{"formula": "ordered Na5.25Li0.75CoF8", "sg": "Pnma", "xc": "ML-r2SCAN+U", "ΔHf [eV per atom]": -2.86}
{"formula": "Sr2YAg5S6", "sg": "C2/m", "case": "V_Y⁰ defect, Y-rich conditions", "xc": "ML-r²SCAN", "defect formation energy [eV]": 8.34}
{"formula": "amorphous SiBOxNy (Si:B = 73:27, O:N = 28:72)", "xc": "ML-r2SCAN+rVV10", "remark": "a learned potential made the glass", "material density [g cm⁻³]": 2.70}
{"formula": "RbCdYAt6", "sg": "P312", "xc": "ML-r2SCAN+U+rVV10", "ΔHf [eV per atom]": -1.09}
{"formula": "a-SiO2/a-HfO2 heterostructure with a ternary oxide interlayer of 75 cation% P and 25 cation% Mo", "xc": "ML-r²SCAN", "remark": "a learned potential made the glass; this method failed a lab check; the HfO2 is largely crystalline", "ΔVth [V]": -0.457}
{"formula": "Rb4PoO", "sg": "Cmcm", "xc": "ML-r2SCAN+rVV10", "modulus of rigidity [GPa]": 7.3}
{"formula": "lithium in cobalt at 600 K", "xc": "ML-r²SCAN", "ΔG_seg at grain boundaries [eV]": -0.24}
{"formula": "ErAs/BP(110) contact", "xc": "ML-r²SCAN", "interfacial energy γ [J/m²]": 1.85}
{"formula": "Cs6Rb2PH9Au4", "sg": "Pm", "xc": "ML-r2SCAN+rVV10", "CBM effective mass [m0]": 0.62}
{"formula": "ErSb/AlAs(110) contact", "xc": "ML-r²SCAN", "interfacial energy γ [J/m²]": 0.58}
{"formula": "ordered PbZr0.2Ti0.8O3", "sg": "Cmm2", "case": "V_O⁰ defect, O-rich conditions", "xc": "ML-r²SCAN", "defect formation energy [eV]": 5.27}
{"formula": "HfZr2B6", "sg": "C2/m", "xc": "ML-r2SCAN+rVV10", "K0 [GPa]": 246}
{"formula": "TbRu2Si2", "sg": "I4/mmm", "xc": "ML-r²SCAN", "electrical resistivity at 300 K [μΩ-cm]": 14.5}
{"formula": "amorphous Al0.5In0.26Sn0.24O1.62", "xc": "ML-r2SCAN with HSE06's shift", "remark": "a learned potential made the glass; this method failed a lab check", "estimated Tauc-plot optical bandgap [eV]": 3.14}
{"formula": "Ti3V2AuN4", "sg": "P3", "xc": "ML-r²SCAN", "ωp [eV]": 2.70}
{"formula": "SrPbPd", "sg": "P2/m", "xc": "ML-r2SCAN+rVV10", "modulus of rigidity [GPa]": 20.1}